ML-DFT (r2SCAN) predicts that a neutral Va(Au) center in Au4Re (space group Pnma, orthorhombic) (under gold-rich conditions) has a ΔEf of 0.55 eV.
ML-r2SCAN+rVV10 gives a neutral Va(Sn) center in tin diselenide (space group Ibam, orthorhombic) (under tin-rich conditions) a ΔEf of 2.71 eV.